ML estimates

Zn2GeSnP4 in I-42m by ML-r2SCAN shifted to the HSE06 gap -> predicted absorption onset energy minus bandgap 0.170 eV
Cu$_{5}$Au$_{4}$Ga in No. 2 by ML-r²SCAN -> cohesion energy calculated with SO coupling 3.72 eV atom⁻¹